Surrogate-model predictions

Q: What does ML-r²SCAN+rVV10 give for Pm-3m TmAu(111) on Im-3m Li(100)?
A: The W_sep is 1.77 J/m^2.

Q: What does ML-r²SCAN+rVV10 give for Pm-3m TlCl(110) on Pbcn MgTe2O5(001)?
A: The W_sep is 0.29 J/m^2.

Task: estimate the ML-r²SCAN+rVV10 result for a ScSe (100) [Fm-3m]/Ti2C (100) [Fd-3m] junction.
Answer: W_sep 1.53 J/m^2

Q: What does ML-r²SCAN+rVV10 give for a TaB2 (10-12) [P6/mmm]/Cs2P3 (111) [Fmmm] junction (remark: this method failed a lab check: work of separation)?
A: The W_sep is 1.55 J/m^2.

Task: estimate the ML-r²SCAN+rVV10 result for a NdB6 (111) [Pm-3m]/Al (111) [Fm-3m] junction.
Answer: W_sep 1.63 J/m^2

Q: What does ML-r²SCAN+rVV10 give for Fm-3m Al(111) on Pm-3m Ni3Si(100)?
A: The W_sep is 4.92 J/m^2.

Task: estimate the ML-r²SCAN+rVV10 result for a Re (10-10) [P63/mmc]/Ta2Te3 (20-1) [C2/m] junction.
Answer: W_sep 1.41 J/m^2

Q: What does ML-r²SCAN+rVV10 give for TiN (001) bonded to KCl (110) (rock salt type) (remark: this method failed a lab check: a work of adhesion's change between two substrates)?
A: The W_sep is 0.41 J/m^2.

Q: What does ML-r²SCAN+rVV10 give for a W (110) [Im-3m]/W2B (211) [I4/mcm] junction?
A: The W_sep is 6.36 J/m^2.

Q: What does ML-r²SCAN+rVV10 give for P63/mmc Ti(0001) on I41/amd Sn(100)?
A: The W_sep is 2.99 J/m^2.

Task: estimate the ML-r²SCAN+rVV10 result for a ScNiSb (110) [F-43m]/KPrO2 (10-14) [R-3m] junction.
Answer: W_sep 0.77 J/m^2

Q: What does ML-r²SCAN+rVV10 give for a ZrSi2 (010) [Cmcm]/ScAlN2 (010) [Pmc21] [wurtzite (10-10)] junction (remark: this method failed a lab check: work of separation)?
A: The W_sep is 2.29 J/m^2.